Surrogate-model predictions

According to ML-r2SCAN, Mo3W4Nb4 [C2/m] has a ΔHf of -0.07 eV atom⁻¹.
At the ML-r2SCAN with HSE06's shift level, amorphous Te82Hf18 oxynitride with 87% N (remark: a learned potential made the glass; this method failed a lab check) shows a predicted Tauc band gap of 2.13 eV.
At the ML-r2SCAN level, the (0 1 0) facet of TaHfYN4 [P21/c] shows an E_surf of 1.59 J/m².
According to ML-r2SCAN+rVV10, the (1 1 3) facet of W3RhEr2 [Fddd] has a WF of 3.82 eV.
At the ML-r2SCAN level, amorphous S63Ga18Y16Sc3 oxynitride with 10% N (remark: a learned potential made the glass) shows an energy of formation per atom of -2.34 eV atom⁻¹.
At the ML-r2SCAN level, langasite-type STGS shows a r2SCAN high-frequency relative permittivity of 3.24.
According to ML-HSE06, a S-on-N substitution in HfSr4N4 [P-1] (remark: further charges may be stable) has a charge-state transition level (0/+) referenced to the VBM of 1.93 eV.
At the ML-r2SCAN+rVV10 level, CuAlS2(101)/TiSi(110) (remark: this method failed a lab check) shows an interfacial work of separation of 1.41 J/m².
According to ML-r2SCAN+rVV10, glassy Al23.5Ti16.3O44.5N15.6 (remark: a learned potential made the glass) has an elastic modulus of 162 GPa.
According to ML-r2SCAN+rVV10, the interface between Ag(001) and CaMoO4(001) (remark: this method failed a lab check) has an interfacial work of separation of 0.51 J/m².
According to ML-r2SCAN+rVV10, AgMg(110) on LaScO3(010) (orthorhombic perovskite structure) (remark: this method failed a lab check) has an interfacial work of separation of 1.56 J/m².
According to ML-PBEsol, vanadium antimonide [P63/mmc] has a shear modulus μ of 58 GPa.
According to ML-HSE06, Te2Mo3IrSe4S2 [P3m1] has a predicted Eg of 0.00 eV.
According to ML-r2SCAN, In2MgN2 [P63/mmc] has a valence-band hole effective mass of 0.50 m_0.
At the ML-HSE06 level, InErSm3RbS8 [Cmmm] (remark: 4f levels left out) shows a predicted Eg of 2.38 eV.
At the ML-r2SCAN level, Rh with S in solid solution (400 K) shows a free energy of grain boundary segregation of -1.62 eV.